Formula, Space group, Theory, Result
Pt3Ru3Sc2Y2Zn2, P2_1/m, ML-r2SCAN, heat of formation -0.77 eV atom⁻¹
amorphous As38Sb8Te33Se21, -, an ML model of a learned potential, mass density (ρ) 5.07 g/cm^3